# Neural-network predictions (not calculations)

[ML-r²SCAN with spin–orbit coupling] Tl₂SnOF₄ (Cmcm, no. 63): SOC-corrected r2SCAN band gap = 3.13 eV
[ML-r²SCAN with spin–orbit coupling] CsPtIO₆ (P312, no. 149): SOC-corrected r2SCAN band gap = 2.34 eV
[ML-r²SCAN with spin–orbit coupling] B₂AsH₂I (P-3m1, no. 164): SOC-corrected r2SCAN band gap = 2.27 eV
[ML-r²SCAN with spin–orbit coupling] KBaIn₃GeF₁₂ (P-31c, no. 163): SOC-corrected r2SCAN band gap = 3.13 eV
[ML-r²SCAN with spin–orbit coupling] KBa₂AtO₆ (R3, no. 146): SOC-corrected r2SCAN band gap = 1.99 eV
[ML-r²SCAN with spin–orbit coupling] InTc2BrO8 (C2/m): SOC-corrected r2SCAN band gap = 2.36 eV
[ML-r²SCAN with spin–orbit coupling] potassium beryllium sulfide (K₂BeS₂) (Ibam, no. 72): SOC-corrected r2SCAN band gap = 4.04 eV
[ML-r²SCAN with spin–orbit coupling] aluminum hafnium sulfide (Al₂HfS₅) (C2/m, no. 12): SOC-corrected r2SCAN band gap = 1.59 eV